Compound & Space group & System & Functional & Remark & Result \\
\hline
amorphous Y0.6P0.4O1.9 on 4H-SiC & - & - & ML-r2SCAN with hybrid band edges & a learned potential made the glass; this method failed a lab check & conduction band offset (Y$_{0.6}$P$_{0.4}$O$_{1.9}$ relative to 4H-SiC) 2.06 eV \\
CuPN$_2$(110) (I-42d)/LaSF(001) (P4/nmm) heterojunction & - & - & ML-r2SCAN+rVV10 with HSE06 band edges & - & valence band offset (CuPN$_2$ relative to LaSF) 0.99 eV \\
Zn$_4$Se$_3$F$_2$ & I4$_1$/amd & - & ML-r2SCAN+rVV10 & - & electron effective mass 0.238 m_e \\
a-SiKO$_x$ (Si:K = 72:28) & - & - & ML-r2SCAN+rVV10 & a learned potential made the glass & Young modulus 42.0 GPa \\
GdRhCl6 & C2 & - & ML-r2SCAN+rVV10 & - & formation energy from the elements -1.75 eV per atom \\
K3Li6InSi2S10 & I4/mcm & at 300 K & ML-r2SCAN & - & lattice thermal conductivity κ$_{pure}$ of isotopically pure material 0.91 W/(m K) \\
ZnSCl$_2$ & R3 & - & ML-r2SCAN+rVV10 & without LO-TO splitting & highest Γ-point phonon frequency 484 cm-1 \\
a-Ge–Sb–Te–Se (33 at.% Ge, 30 at.% Sb, 34 at.% Te and 3 at.% Se) & - & - & an ML model of a learned potential & - & density ρ 5.64 g/cm^3 \\